Machine-learning estimates, not calculations

We ran estimated r2SCAN+rVV10 on Fm-3m LaSe(100) on Fm-3m HfC(100) and found that its W_sep is 1.15 J m-2.
When P6_3/mmc Dy(10-11) on P-6m2 MoP(0001) is calculated with estimated r2SCAN+rVV10, the W_sep is 3.93 J m-2.
When F-43m InSb(110) on Fm-3m Li2Te(110) is calculated with estimated r2SCAN+rVV10, the W_sep is 0.74 J m-2.
We ran estimated r2SCAN+rVV10 on Cmce Ga(111) on Fm-3m Ir(111) and found that its W_sep is 3.8 J m-2.
We ran estimated r2SCAN+rVV10 on I-4 Zr3Te(100) on Fm-3m LiBr(110) (remark: this method failed a lab check: work of separation) and found that its W_sep is 0.76 J m-2.
When Pm-3m KZnF3(110) on F-43m VFeSb(110) is calculated with estimated r2SCAN+rVV10, the W_sep is 1.34 J m-2.
When P-31m Ta2N(10-10) on Pnma LaFeO3(110) is calculated with estimated r2SCAN+rVV10 (remark: this method failed a lab check: work of separation), the W_sep is 2.6 J m-2.
When I4/mmm La2BiO2(101) on P6/mmm LaGa2(10-12) is calculated with estimated r2SCAN+rVV10, the W_sep is 1.62 J m-2.
We ran estimated r2SCAN+rVV10 on Pm-3m NdHg(111) on P-6m2 ZrTe(10-10) and found that its W_sep is 1.24 J m-2.
When P-3m1 Er2O2Se(01-11) on Pnma Ca2Ge(001) is calculated with estimated r2SCAN+rVV10, the W_sep is 0.92 J m-2.
When I41/amd YSi2(103) on Fm-3m HgF2(100) is calculated with estimated r2SCAN+rVV10 (remark: this method failed a lab check: work of separation), the W_sep is 2.81 J m-2.
When P4/mmm PdHg(101) on P6_3/mmc Hf(0001) is calculated with estimated r2SCAN+rVV10, the W_sep is 3.51 J m-2.